Estimates from a network trained on simulations for materials that may not exist

| formula | symmetry | theory | remark | result |
|---|---|---|---|---|
| (Al<sub>0.56</sub>B<sub>0.44</sub>)<sub>2</sub>O<sub>3</sub> glass | - | ML-r2SCAN with HSE06's shift | a learned potential made the glass; this method failed a lab check | predicted Tauc-plot optical bandgap 6.6 eV |
| tetragonal NbZn<sub>3</sub>NiPd<sub>14</sub> | P4/mmm, #123 | ML-r2SCAN | - | predicted energy gap 0.0 eV |
| rock-salt LaBi (100)/cubic InAs (110) | - | ML-r2SCAN+rVV10 | this method failed a lab check | work per unit area to separate the interface into two free surfaces 0.7 J/m^2 |
| trigonal Y<sub>2</sub>O<sub>2</sub>(PdN<sub>2</sub>) | P-3m1, #164 | ML-r2SCAN | without LO-TO splitting | maximum zone-center phonon frequency (no LO-TO splitting) 751 cm-1 |